# A fitted model's guesses

* LaOs2 on 6H-SiC(000-1): ML-r²SCAN with HSE06 band edges (remark: this method failed a lab check) n-type SBH 1.35 eV
* ZrRh3 on Si(111), with segregated Pd: ML-r²SCAN with HSE06 band edges (remark: this method failed a lab check) n-type SBH 0.62 eV
* Y5Si3/GaN(000-1): ML-r²SCAN with HSE06 band edges (remark: this method failed a lab check) n-type SBH 0.75 eV
* HfMo2/InP(001): ML-r²SCAN with HSE06 band edges (remark: this method failed a lab check) n-type SBH 0.31 eV
* Zr2Ag on GaN(0001): ML-r²SCAN with HSE06 band edges (remark: this method failed a lab check) n-type SBH 1.03 eV
* PtSn4/CdZnTe2(001): ML-r²SCAN with HSE06 band edges (remark: this method failed a lab check) n-type SBH 0.64 eV
* ErS/3C-SiC(110): ML-r²SCAN with HSE06 band edges (remark: this method failed a lab check; 4f levels left out) n-type SBH 0.88 eV
* PtZn/4H-SiC(000-1): ML-r²SCAN with HSE06 band edges (remark: this method failed a lab check) n-type SBH 1.17 eV
* VP4/AlP(001): ML-r²SCAN with HSE06 band edges (remark: this method failed a lab check) n-type SBH 0.73 eV
* MgLa/AlAs(001): ML-r²SCAN with HSE06 band edges (remark: this method failed a lab check) n-type SBH 0.39 eV
* NbRh/ZnO(000-1): ML-r²SCAN with HSE06 band edges (remark: this method failed a lab check) n-type SBH 0.03 eV
* TiB2 on Ga2AsSb(001): ML-r²SCAN with HSE06 band edges (remark: this method failed a lab check) n-type SBH 0.11 eV
* LaRh3 on GaN(000-1): ML-r²SCAN with HSE06 band edges (remark: this method failed a lab check) n-type SBH 1.53 eV
* Zr6FeAl2 on SiGe(110): ML-r²SCAN with HSE06 band edges (remark: this method failed a lab check) n-type SBH 0.54 eV
* LaTe/In2AsP(001): ML-r²SCAN with HSE06 band edges (remark: this method failed a lab check) n-type SBH -0.20 eV
* ScAl3/CdSe(0001): ML-r²SCAN with HSE06 band edges (remark: this method failed a lab check) n-type SBH -0.52 eV
* ErZn12/3C-SiC(001): ML-r²SCAN with HSE06 band edges (remark: this method failed a lab check; 4f levels left out) n-type SBH 0.48 eV
* Au3Cu/AlAs(110): ML-r²SCAN with HSE06 band edges (remark: this method failed a lab check) n-type SBH 1.10 eV
* VP4/F-terminated diamond(110): ML-r²SCAN with HSE06 band edges (remark: this method failed a lab check) n-type SBH 1.06 eV
* YSn3/Ga2AsSb(001): ML-r²SCAN with HSE06 band edges (remark: this method failed a lab check) n-type SBH -0.14 eV
* Lu5Si3/AlN(10-10): ML-r²SCAN with HSE06 band edges (remark: this method failed a lab check) n-type SBH 2.33 eV
* IrGa/O-terminated diamond(111): ML-r²SCAN with HSE06 band edges (remark: this method failed a lab check) n-type SBH 4.10 eV
* Hf on 6H-SiC(0001): ML-r²SCAN with HSE06 band edges (remark: this method failed a lab check) n-type SBH 0.80 eV
* Nb5Si3/GaN(000-1): ML-r²SCAN with HSE06 band edges (remark: this method failed a lab check) n-type SBH 0.58 eV
* HfSi2 on c-BN(110): ML-r²SCAN with HSE06 band edges (remark: this method failed a lab check) n-type SBH 2.76 eV
* Ti2Cu3 on AlN(000-1): ML-r²SCAN with HSE06 band edges (remark: this method failed a lab check) n-type SBH 1.76 eV
* IrSn2 on ZnO(0001): ML-r²SCAN with HSE06 band edges (remark: this method failed a lab check) n-type SBH -0.33 eV
* VGe2/AlGaN2(000-1): ML-r²SCAN with HSE06 band edges (remark: this method failed a lab check) n-type SBH 1.69 eV
* TiSb/Si(111), with C segregated at the interface: ML-r²SCAN with HSE06 band edges (remark: this method failed a lab check) n-type SBH 0.35 eV
* NiZn/AlN(000-1): ML-r²SCAN with HSE06 band edges (remark: this method failed a lab check) n-type SBH 3.15 eV
* Ru2Si/GaAs(001): ML-r²SCAN with HSE06 band edges (remark: this method failed a lab check) n-type SBH 0.67 eV
* MgLa/ZnTe(110): ML-r²SCAN with HSE06 band edges (remark: this method failed a lab check) n-type SBH 0.67 eV